Q: What does ML-r2SCAN+D3 give for amorphous Sb20S52Se28 (remark: a learned potential made the glass)?
A: The predicted band gap excluding tail states is 1.29 eV.

Task: estimate the ML-r2SCAN result for amorphous Ti₀.₃₆Ta₀.₃₂Si₀.₃₂O₁.₂₂N₀.₆₃ (remark: a learned potential made the glass).
Answer: predicted electronic gap counting tail states 2.16 eV

Task: estimate the ML-r2SCAN+D3 result for amorphous S₄₁Ge₃₆Se₁₆Ga₇ (remark: a learned potential made the glass).
Answer: predicted band gap excluding tail states 1.85 eV

Task: estimate the ML-HSE06 result for amorphous Y48Ga40Al12 oxide (remark: a learned potential made the glass).
Answer: predicted electronic gap counting tail states 4.73 eV

Task: estimate the ML-HSE06 result for amorphous Ga₀.₅₇Mg₀.₂₃Y₀.₂O₀.₇₅N₀.₄₂ (remark: a learned potential made the glass).
Answer: predicted electronic gap counting tail states 3.30 eV

Task: estimate the ML-HSE06 result for amorphous Ga₂O₃–TiO₂ (35.1 mol% Ga₂O₃, 64.9 mol% TiO₂) (remark: a learned potential made the glass).
Answer: predicted electronic gap counting tail states 4.18 eV

Task: estimate the ML-HSE06 result for amorphous Ta₀.₆₄Si₀.₃₆O₁.₄₇N₀.₅₇ (remark: a learned potential made the glass).
Answer: predicted electronic gap counting tail states 3.34 eV

Q: What does ML-r2SCAN+D3 give for amorphous As18Sb24Se50Te8 (remark: a learned potential made the glass)?
A: The predicted band gap excluding tail states is 1.41 eV.